Machine-learning estimates, not calculations

With ML-estimated r2SCAN, we obtain for the In_Si-V_Si pair carrying total charge -2 in Si (diamond-cubic) a long-range migration barrier of 2.02 eV.
With ML-r2SCAN, we obtain for the +2 state of Cu interstitial in GaN (wurtzite) a hopping barrier for long-range diffusion of 0.89 eV.
Calculations on diffusing Cr interstitials in charge state +3 in SiC (4H) with ML-predicted HSE06 yield a rate-limiting migration barrier of 2.89 eV.
Calculations on sulfur migration by the interstitial mechanism in AlAs (F-43m) (zinc-blende, charge +1) with ML-predicted HSE06 yield a long-range migration barrier of 1.3 eV.
With ML-predicted r2SCAN, we obtain for Sn in interstitial configuration with charge 0 in ZrO2 (P42/nmc) (tetragonal) a migration barrier of 1.17 eV.
With ML-estimated r2SCAN, we obtain for mobile interstitial Au in charge state -1 in Ge (Fd-3m) (diamond-cubic) a migration barrier of 0.46 eV.
Calculations on the +2 state of Te on O moving with a neighbouring V_O in SiO2 (α-quartz) with ML-estimated r2SCAN yield a migration barrier of 4.09 eV.
Calculations on Re on Cd moving with a neighbouring V_Cd in charge state 0 in zinc-blende CdTe with ML-estimated HSE06 yield a long-range migration barrier of 1.85 eV.
With surrogate r2SCAN, we obtain for the interstitial Cu atom, q = +2 in bixbyite Sc2O3 a migration barrier of 1.08 eV.
With ML-predicted r2SCAN, we obtain for mobile interstitial Ag with charge +2 in HfO2 (polar orthorhombic) a migration energy of 1.78 eV.
With ML-estimated r2SCAN, we obtain for mobile interstitial Fe, q = 0 in Al2O3 (C2/m) (θ-phase) a migration barrier of 0.15 eV.
With ML-estimated r2SCAN, we obtain for vacancy-mediated Mo_B (V_B partner) with charge 0 in zinc-blende BAs a migration energy of 3.86 eV.
With ML-estimated HSE06, we obtain for gallium migration by the vacancy mechanism in Y2O3 (Ia-3) (bixbyite, on O's site, paired with a vacancy of O, charge +1) a migration barrier of 2.51 eV.
With ML-r2SCAN, we obtain for the In_C-V_C pair in TiC (Fm-3m) (rock-salt) a kinetic barrier to long-range diffusion of 5.35 eV.
With surrogate HSE06, we obtain for mobile interstitial Sr, q = +2 in zinc-blende ZnSe a rate-limiting migration barrier of 1.25 eV.
Calculations on Mn_Ga bound to a nearest-neighbour Ga vacancy in charge state -2 in zinc-blende GaP with estimated r2SCAN yield a kinetic barrier to long-range diffusion of 2.17 eV.
Calculations on the 0 state of Pt atom at an interstitial site in GaSb (F-43m) (zinc-blende) with ML-predicted r2SCAN yield a migration barrier of 0.48 eV.
With ML-predicted r2SCAN, we obtain for W interstitial in charge state +1 in ZnTe (F-43m) (zinc-blende) an activation energy for migration of 1.12 eV.
Calculations on the -4 state of vacancy-mediated Mn_Y (V_Y partner) in YOF (rhombohedral) with ML-predicted r2SCAN yield a migration barrier of 2.68 eV.
Calculations on Ag_Zr with a neighbouring V_Zr in rock-salt ZrN with surrogate r2SCAN yield a migration barrier of 3.4 eV.
With ML-predicted r2SCAN, we obtain for the Nb_Ga-V_Ga pair [-3] in Ga2O3 (C2/m) (β-phase) an energy barrier for diffusion (excluding formation) of 2.44 eV.
With ML-estimated r2SCAN, we obtain for S migration by the vacancy mechanism in CaF2 (Fm-3m) (fluorite-type, on F's site, paired with a vacancy of F, charge 0) a migration enthalpy of 1.74 eV.
Calculations on Ni(i)(+1) in ZrSiO4 (zircon-type) with ML-r2SCAN yield a long-range migration barrier of 0.37 eV.
With surrogate r2SCAN, we obtain for Fe(Ti) diffusing via V(Ti) carrying total charge 0 in anatase TiO2 an energy barrier for diffusion (excluding formation) of 2.31 eV.